Approximate values: calculated results with some random noise added.

The approximate r2SCAN (Ansatz, on VASP's structure, spin orbit: False) result for the change in electron barrier height (ΔΦ_B,n) of In_Si at the a-Ti0.33Si0.67/Si contact (plane 4, site 1, 4 Si neighbours, sample 2) is about 0.50 eV.
For the bulk-to-interface segregation energy ΔE_seg (InP bulk reference) of the Mg-for-Al or Mg-for-In substitution at the heterointerface of In0.5Al0.5As on (001)-oriented InP (1.43×10¹⁴ per cm²), approximate DFT (r2SCAN) yields 0.0 eV.
For Al on Zn's site next to N on O's site in InGaZnO4 (P2/m, an ordered alloy), approximate PBE0 gives the E_bind (Al_Zn^{+} + N_O^{0} → (Al_Zn-N_O)^{+}, positive if bound) as about -0.19 eV.
For Sr3Ca on top of amorphous hafnium oxide (remark: a learned potential made the glass), approximate DFT (r2SCAN) gives the W_sep (unrelaxed) as about 2.3 J/m^2.
Estimated E_bind (Cl_O^{+} + N_O^{+} → (Cl_O-N_O)^{2+}, positive if bound) for a chlorine–nitrogen defect pair (Cl_O–N_O) in monoclinic zirconium(IV) oxide (remark: the host may rearrange around Cl_O–N_O(+2)) (approximate DFT (r2SCAN)): about 0.43 eV.
Going by approximate DFT (r2SCAN), the solute segregation energy ΔE_seg referenced to a bulk-like site in Ge for the Ge/Si0.25Ge0.75(001) heterojunction with an interfacial Ge or Si atom replaced by Pb (1.59×10¹⁴ per cm²) (remark: the alloy is an ordered stand-in) should be -0.02 eV.
For the E_v(Bi2Te2S) - E_v(HfS2) for 1L-hafnium disulfide/1L-Bi2Te2S (remark: this method failed a lab check: barrier for holes), the approximate r2SCAN+rVV10 with HSE06 band edges value is 1.07 eV.
Note that the approximate hybrid DFT (HSE06) bulk-to-interface segregation energy ΔE_seg (GaN bulk reference) for the Be-for-Al or Be-for-Ga substitution at the heterointerface of AlN on (0001)-oriented GaN (2.85×10¹⁴ per cm²) is -0.1 eV.
The approximate r2SCAN with hybrid band edges prediction for the conduction band offset (Zr0.9Mg0.1O1.9 relative to GaN) of a film of amorphous Zr0.9Mg0.1O1.9 on gallium nitride (remark: a learned potential made the glass; this method failed a lab check: barrier for electrons) is about 1.08 eV.
For reference, the approximate DFT (r2SCAN) dopant energy on the Si lattice site in the second Si0.75Ge0.25 atomic layer from the interface, relative to the primary interface site for Te in place of Ge or Si at the interface of Si0.75Ge0.25 on Si(001) (1.69×10¹⁴ per cm²) (remark: the alloy is an ordered stand-in) is -0.01 eV.
The approximate hybrid DFT (HSE06) data give the E_bind (neutral defects, positive if bound) for Ti on Ga's site next to Zr on Ga's site in β-Ga2O3 (C2/m) as 0.4 eV.
Here the ε(+/0) − E_v for a lanthanum–yttrium defect pair (La_Zr–Y_Hf) in ordered Hf0.5Zr0.5O2 (No. 7, an ordered alloy) (remark: the host may rearrange around La_Zr–Y_Hf(+1)) is given by approximate DFT (r2SCAN) as 0.81 eV.
Applied to diffusion of interstitial potassium in 3C-carborundum (q=+1, unpaired electrons: 2) (remark: If the spin changes on the way, to 0 unpaired electrons, the barrier in r2SCAN could be as low as 1.42 eV; If the spin changes on the way, to 0 unpaired electrons, the barrier in HSE06 could be as low as 1.24 eV), approximate hybrid DFT (HSE06) gives the E_m (3D) as about 1.32 eV.
Estimated E_mig within the (0 0 1) plane for diffusion of interstitial zinc in wurtzite beryllium monoxide (q=0) (approximate hybrid DFT (HSE06)): about 0.9 eV.
For the change in the band offsets of GaP relative to Si of an interstitial oxygen impurity at the film-substrate interface of GaP on Si(001) (1.69×10¹⁴ per cm²), approximate hybrid DFT (HSE06) yields 0.04 eV.
